# A fitted model's guesses for known or invented materials (not simulated directly)

When amorphous Si64Al27Ti9 oxynitride with 6% N is calculated with an ML model of a learned potential, the density ρ is 2.44 g/cm^3.
When amorphous Si82Ti18 oxide is calculated with an ML model of a learned potential, the density ρ is 2.32 g/cm^3.
When amorphous As24Ge25S51 is calculated with an ML model of a learned potential, the density ρ is 3.19 g/cm^3.
When amorphous As10Ge5Se70S15 is calculated with an ML model of a learned potential, the density ρ is 3.79 g/cm^3.
We ran an ML model of a learned potential on amorphous La52As24Ta24 oxide and found that its density ρ is 6.02 g/cm^3.
We ran an ML model of a learned potential on amorphous Se-Ge-Ga (37 at.% Ge and 23 at.% Ga, balance Se) and found that its density ρ is 4.74 g/cm^3.
When amorphous Ga-Sb (7 at.% Sb, balance Ga) is calculated with an ML model of a learned potential, the density ρ is 4.83 g/cm^3.
When amorphous Se-As-Ge (15 at.% As and 4 at.% Ge, balance Se) is calculated with an ML model of a learned potential, the density ρ is 4.12 g/cm^3.
We ran an ML model of a learned potential on amorphous Si81Ti11Al8 oxide and found that its density ρ is 2.25 g/cm^3.
When melt-quenched amorphous TiO2/Al2O3/Y2O3-doped SiO2 (5.3 mol% TiO2, 4.3 mol% Al2O3 and 2.7 mol% Y2O3) is calculated with an ML model of a learned potential, the density ρ is 2.33 g/cm^3.
We ran an ML model of a learned potential on amorphous Si67Sb8S25 and found that its density ρ is 3.20 g/cm^3.
When amorphous Al45Si42Sc13 oxynitride with 25% N is calculated with an ML model of a learned potential, the density ρ is 2.89 g/cm^3.
When amorphous SiYAlON (31.7 at.% Si, 2.1 at.% Y, 1.4 at.% Al, 57 at.% O and 7.8 at.% N) is calculated with an ML model of a learned potential, the density ρ is 2.51 g/cm^3.
When amorphous tantalum silicon oxide (Si/(Ta+Si) = 0.35) is calculated with an ML model of a learned potential, the density ρ is 5.11 g/cm^3.
We ran an ML model of a learned potential on amorphous Se-Ge-Sb (22 at.% Ge and 7 at.% Sb, balance Se) and found that its density ρ is 4.16 g/cm^3.
We ran an ML model of a learned potential on amorphous P71Te18Ga11 and found that its density ρ is 3.91 g/cm^3.